The numbers that follow are not calculations or measurements: all are machine-learned estimates of what the specified method would give. Some random noise has been added.

Checked the estimated r2SCAN+rVV10 relaxed work of adhesion for A-type sesquioxide-type La2O3(0001) covered first with a sheet density of 1.3e15 H atoms per cm² and then with Au(111) (remark: this method failed a lab check: a work of adhesion's change between two substrates) and got 0.8 J/m².
For the defect in Ge (Fd-3m) made by adding one Fe atom in an interstitial position to a vacancy with one As on neighbouring lattice sites, estimated HSE06 gives the neutral-interstitial binding energy as 3.7 eV.
What does estimated r2SCAN give for the interface segregation energy (referenced to the dopant inside the semiconductor, negative if the best interface site attracts it) of Ni2Ga3 on Si(110) with S on a host lattice site at the interface (remark: an idealized interface)? about -3.1 eV.
We report the estimated HSE06 pair binding energy (neutral charge states, negative if unbound) for the S_Si substitutional defect directly beside Na substituting for Si in Si (Fd-3m) as 3.2 eV.
Our estimated HSE06 estimate of the neutral-state binding energy for Ru at a site normally held by Ge directly beside an interstitial W atom in SiGe, ordered as zinc blende (the real alloy is random) is 1.7 eV.
As for C at an interstitial site at the interface that Ge(001) forms with Al (fcc) (remark: an idealized interface), the interfacial segregation energy with estimated r2SCAN comes out at -3.6 eV.
